Approximate values: calculated results with some random noise added.

Using approximate r2SCAN+rVV10, we find that the ideal work of separation (W_sep) for Pnma Pd3B (001) on an Im-3m K (110) substrate is about 1.34 J/m2.
The table lists the approximate r2SCAN+rVV10 ideal work of separation (W_sep) for Fd-3m PrPt2 (100) on a R-3m CdCN2 (01-12) substrate (remark: this method failed a lab check: work of separation) as about 1.62 J/m2.
Approximate r2SCAN+rVV10 | Pca2_1 Bi2MoO6 (110) on an I4/mcm KN3 (112) substrate | ideal work of separation (W_sep) | 0.20 J/m2
For the ideal work of separation (W_sep) for P6_3/mcm Hf5Al3N (10-10) on a Fd-3m ZnGa2O4 (110) substrate (remark: this method failed a lab check: work of separation), the approximate r2SCAN+rVV10 value is about 3.05 J/m2.
